ML-r2SCAN meta-GGA gives the monoclinic Cs2Bi2V2MoO12 (010) surface (Cc) a surface formation energy of 0.3 J m-2.